Estimated by a model fitted to DFT

Crystal & Functional & Work of separation [J/m²] \\
\hline
I222 Ag2BaSnSe4(001) on Pnma SrCO3(101) & ML-r²SCAN+rVV10 & 0.4 \\